Estimates, from a fitted model

For each compound: ML-estimated energy of formation [eV/atom]; ML-estimated linear thermal expansion coefficient [10⁻⁶/K]; ML-estimated bulk modulus [GPa]; ML-estimated volume per atom [Å³]; ML-estimated room-temperature thermal conductivity [W m⁻¹ K⁻¹]
Pr$_{3}$STi: -0.85, 11.5, 59, 27, 1.59
CoKO: -1.15, 23.5, 38, 19.2, 3.79
Pd2P: -0.52, 14.2, 150, 14.3, 15.1
N$_{6}$O: 0.54, 31.9, 8, 13.6, 2.32
Co$_{4}$HgO$_{9}$Sn$_{2}$: -1.45, 8.9, 160, 11.6, 3.86
cubic S$_{3}$Tl$_{2}$ [Ia$\bar{3}$, No. 206]: -0.23, 20.5, 23, 26, 0.74
ErPt: -1.20, 12.2, 120, 21, 29.9
NiH4: 0.09, 20.1, 71, 5.9, 28.5
Co$_{4}$Nb$_{3}$: -0.18, 9.1, 220, 13.5, 9.5
Cl2O5: -0.03, 45.6, 11, 15.9, 2.20
MoS$_{6}$Ti$_{2}$: -1.22, 15.0, 52, 18.6, 5.6
BBa: -0.17, 13.8, 24, 30, 4.15
Be$_{4}$Mo$_{2}$Ni$_{15}$Pr$_{3}$: -0.29, 11.7, 150, 12.9, 13.6
AgMnS$_{4}$: -0.43, 13.9, 52, 19.9, 1.25
Ti0.6Sc1.4Pd: -0.64, 13.0, 100, 18.8, 20.0
Au$_{2}$Rh: 0.11, 12.1, 200, 15.8, 74
N$_{4}$Re$_{3}$: -0.12, 4.9, 290, 10.8, 22.6
BaNd2Si4O12: -3.44, 8.9, 90, 13.7, 1.46
P2Tm3Br9Cl6: -1.55, 26.9, 13, 31, 0.77
Rb3Rh2I3O12: -1.04, 27.5, 35, 17.2, 1.04
Bi$_{2}$PbS$_{3.3}$O$_{0.7}$: -0.55, 16.7, 51, 24, 0.73
Hf$_{0.8407}$Nb$_{0.0443}$B$_{2}$: -1.03, 6.1, 250, 9.8, 74
Br$_{6}$CI$_{2}$Na$_{3}$Sm: -1.36, 31.2, 14, 32, 0.396
Nd$_{6}$O$_{16}$SeSi$_{4}$: -3.50, 8.4, 130, 13.8, 2.00
BeCa$_{3}$Ge$_{3}$MoO$_{13}$: -2.56, 8.7, 90, 12.7, 1.70
ZrBr$_{3.03}$Cl$_{0.2}$: -1.65, 28.3, 16, 31, 0.89
Cl$_{2}$La$_{2}$Mo$_{5}$O$_{18}$: -2.35, 10.4, 60, 15.9, 2.24
Hf$_{2}$Mg$_{3}$O$_{13}$SeY$_{2}$: -3.12, 8.6, 140, 11.9, 2.22
NNaSr: -0.38, 18.8, 58, 18.8, 3.09
Cu$_{5}$Fe$_{4}$O$_{16}$P$_{2}$: -1.59, 7.9, 100, 11.3, 3.65
cubic Mn$_{2.76}$Al$_{0.063}$Ga$_{0.007}$O$_{4}$ [Fd$\bar{3}$m, No. 227]: -2.04, 9.3, 170, 10.5, 4.07
Ca2NCl: -1.81, 17.0, 66, 19.1, 4.79